Estimated by a model fitted to DFT

{"compound": "Cmcm NaAlF4(010) on R-3m RbDyO2(10-14)", "method": "ML-r²SCAN+rVV10", "work of separation [J/m²]": 0.73}
{"compound": "Co2AlSi2(11-20) [P-3m1]/Ag2O(100) [Pn-3m]", "method": "ML-r²SCAN+rVV10", "remark": "this method failed a lab check: work of separation", "work of separation [J/m²]": 2.89}
{"compound": "BaMoO3(100) [Pm-3m]/BaMoO4(001) [I4_1/a]", "method": "ML-r²SCAN+rVV10", "remark": "this method failed a lab check: work of separation", "work of separation [J/m²]": 1.51}
{"compound": "TiSi2(111) (C49 type) covered by Pt3Sn(111)", "method": "ML-r²SCAN+rVV10", "remark": "this method has passed no lab check, and failed one on pairs that react", "work of separation [J/m²]": 3}
{"compound": "Ti5Si3(10-10) [P6_3/mcm]/CuSe2(010) [Pnnm]", "method": "ML-r²SCAN+rVV10", "work of separation [J/m²]": 3.39}
{"compound": "scheelite-type SrMoO4(112) covered by Ni(111)", "method": "ML-r²SCAN+rVV10", "remark": "this method failed a lab check: a work of adhesion's change between two substrates", "work of separation [J/m²]": 0.88}
{"compound": "TiAl3(112) [I4/mmm]/Hf(0001) [P6_3/mmc]", "method": "ML-r²SCAN+rVV10", "work of separation [J/m²]": 3.66}
{"compound": "WC(10-10) [P-6m2]/Bi4Ge3O12(100) [I-43d]", "method": "ML-r²SCAN+rVV10", "remark": "this method failed a lab check: work of separation", "work of separation [J/m²]": 1.2}
{"compound": "Ca(001) on MoN(10−11) (δ-MoN structure)", "method": "ML-r²SCAN+rVV10", "remark": "this method has passed no lab check, and failed one on pairs that react", "work of separation [J/m²]": 2.7}
{"compound": "P-6m2 WC(10-10) on Cmc21 Si2N2O(110)", "method": "ML-r²SCAN+rVV10", "remark": "this method failed a lab check: work of separation", "work of separation [J/m²]": 1.81}
{"compound": "HfSe3(101) [P2_1/m]/La2O2Te(101) [I4/mmm]", "method": "ML-r²SCAN+rVV10", "work of separation [J/m²]": 0.53}
{"compound": "P63/mmc Na3P(10-10) on P63mc CdSe(0001)A", "method": "ML-r²SCAN+rVV10", "work of separation [J/m²]": 0.7}